## monoclinic Nb2Se(100)/InSe(0001) [P6_3/mmc] interface
ML-r2SCAN+rVV10 results
remark: this method failed a lab check
work of separation (WoS): 0.60 J/m^2

## α-Ta(110)/cubic LaH2(111) interface
ML-r2SCAN+rVV10 results
remark: this method failed a lab check
work of separation (WoS): 2.34 J/m^2

## α-Al(100)/cubic RuS2(100) interface
ML-r2SCAN+rVV10 results
remark: this method failed a lab check
work of separation (WoS): 1.90 J/m^2

## cubic Si(110)/cubic MnS(100) interface
ML-r2SCAN+rVV10 results
remark: this method failed a lab check
work of separation (WoS): 1.09 J/m^2

## monoclinic As2Te3(100)/Fe(111) [Fm-3m] interface
ML-r2SCAN+rVV10 results
remark: this method failed a lab check
work of separation (WoS): 1.99 J/m^2

## cubic GeTe(100)/tetragonal Zr5Te4(110) interface
ML-r2SCAN+rVV10 results
remark: this method failed a lab check
work of separation (WoS): 0.83 J/m^2

## orthorhombic TaNi3(001)/cubic CdTe(100) interface
ML-r2SCAN+rVV10 results
remark: this method failed a lab check
work of separation (WoS): 1.96 J/m^2

## orthorhombic Sb2S3(100)/hexagonal Ru(10-10) interface
ML-r2SCAN+rVV10 results
remark: this method failed a lab check
work of separation (WoS): 2.75 J/m^2